Estimates, from a fitted model

# ML-estimated energy gap [electron volts]
Mg₀.₈Cd₀.₂S: 4.01
In₈S₀.₅Te₁₄.₅: 0.97
AgMn0.3Mg0.7O2: 1.91
Gd₂S₂.₇Te₀.₃O₁₂: 5.47
W₀.₅Mo₀.₅O₂ (P6₃/mmc): 0.95
Rb₇Cu₂O₆ (C2/c): 1.38
LuV₂BiO₈: 2.59
Sr₂HfTe₂S₂: 1.11